Surrogate-model predictions

* zinc-blende GaAs, single Fe interstitial directly beside the O interstitial: surrogate HSE06 binding energy (positive if they attract) (Fe_i(0) + O_i(0) → Fe_i–O_i(0)) 0.31 eV
* monoclinic ZrO2 [P21/c], As on O's site next to Ba on Zr's site: ML-predicted HSE06 fixed-charge binding energy (q = +5) 3.02 eV
* w-AlN, empty Al lattice site in the first coordination shell of Re on the Al sublattice: surrogate HSE06 energy released by the reaction Re_Al(+1) + v_Al(-2) → Re_Al–v_Al(-1) 2.81 eV
* monoclinic HfO2 [P21/c], Cu interstitial as a nearest neighbour of the Al_Hf substitutional defect: estimated HSE06 binding energy with pair and constituents neutral 5.22 eV
* 4H-SiC, O on C's site next to W on Si's site: ML-predicted HSE06 binding energy at E_F = the valence band's top -1.84 eV
* crystalline InGaZnO4, with Ga and Zn ordered in rows, Na substituting for In in the first coordination shell of Ta at a site normally held by Ga: estimated HSE06 binding energy (positive if they attract) (Fermi level at the valence band's top) 0.14 eV
* α-quartz SiO2, P occupying one O site directly beside C occupying one Si site: ML-estimated HSE06 binding energy of the pair in charge state 0 2.15 eV
* bulk hexagonal BN, B monovacancy immediately neighbouring Na substituting for B: surrogate HSE06 Fermi-level-dependent binding energy at the conduction band's bottom -1.09 eV
* wurtzite GaN, tungsten replacing a gallium atom beside magnesium at a gallium site: ML-estimated HSE06 pair binding energy (Mg_Ga(-1) + W_Ga(+3) → Mg_Ga–W_Ga(+2)) 1.36 eV
* HfZrO4 [Pc], Li occupying one Zr site as a nearest neighbour of one B atom in place of a host Hf atom, an ordered alloy: ML-HSE06 binding energy for B_Hf(0) + Li_Zr(-1) → B_Hf–Li_Zr(-1) 1.33 eV
* beta-Ga2O3, N-on-O substitution immediately neighbouring a single Al atom replacing Ga: surrogate HSE06 reaction energy gain for Al_Ga(0) + N_O(+3) → Al_Ga–N_O(+3) -0.31 eV
* silicon, N interstitial in the first coordination shell of the Si interstitial: ML-predicted HSE06 binding energy (positive if they attract) (Fermi level at mid-gap) 3.37 eV
* sinoite (Si2N2O), 1NN complex of interstitial H with Cl substituting for O: ML-HSE06 reaction energy gain for Cl_O(-1) + H_i(-1) → Cl_O–H_i(-2) -0.36 eV
* zircon, ZrSiO4, B occupying one Zr site adjacent to Re at a site normally held by Si: ML-estimated HSE06 pair binding energy at total charge -1 1.02 eV
* In0.5Ga0.5As, with In and Ga in alternate (001) planes (the real alloy is mostly random), Ag on Ga's site next to Zn on Ga's site: estimated HSE06 complex binding energy with E_F at the conduction band's bottom -0.46 eV
* α-Al2O3, Be at a site normally held by Al immediately neighbouring one Ti atom in place of a host Al atom: estimated HSE06 binding energy of the pair in charge state +2 -0.06 eV
* zinc-blende CdTe, Zr in place of one Cd atom next to interstitial N: ML-predicted HSE06 energy lowering upon pairing, Zr_Cd(+2) + N_i(-1) → Zr_Cd–N_i(+1) 1.18 eV
* zinc-blende InP, Hf_In substitutional defect with a single F atom replacing P as its nearest neighbour: estimated HSE06 neutral-state association energy 0.57 eV
* wurtzite BeO [P63mc], nearest-neighbor pair of a missing O atom and a Nb_Be substitution: ML-HSE06 binding energy (attraction positive) for Nb_Be(-1) + v_O(-1) → Nb_Be–v_O(-2) 4.79 eV
* quartz-type GeO2, Zn on Ge's site next to interstitial Li: ML-HSE06 charge-neutral pair binding energy 4.85 eV
* A-La2O3, Ti_La substitution beside Ca replacing a La atom: ML-predicted HSE06 pair binding energy at total charge -2 0.05 eV
* bixbyite Y2O3, complex of substitutional Zn on the Y site and a single Be atom replacing Y at nearest-neighbour separation: ML-predicted HSE06 binding energy in the neutral charge state 1.08 eV